CoNiB4 in R-3m
functional: ML-r2SCAN
optical dielectric constant (real part, 633 nm): 4

GeOF2 in C2221, no. 20
functional: ML-r2SCAN+rVV10
VB1–VB2 splitting: 0.00 eV

Co6Ca2RaO12 in Cm, no. 8
functional: ML-r2SCAN shifted to the HSE06 gap
photon energy hν at the 1 per micron onset of direct absorption: 2.7 eV

Nb4Si3Pt in Cmcm, no. 63
functional: ML-r2SCAN
root-mean-square Fermi velocity: 3.4 ×10⁵ m/s

InCa4 in I4/mmm, no. 139
functional: ML-r2SCAN
remark: probably metallic, and in good metals electrons carry most of the heat
minimum lattice contribution to the thermal conductivity: 0.45 W/(m·K)

SrInO3 in Pm-3m, (110) surface
functional: ML-r2SCAN
tensile surface stress τ averaged over in-plane directions: 0.4 N/m

ZrFe2Rh5C2 in Pm
functional: ML-r2SCAN
maximum integrated spin magnetization within an atomic sphere: 3.1 Bohr magnetons

Bi7Sb3 in R3m
functional: ML-r2SCAN+rVV10
transverse speed of sound: 1.5 km/s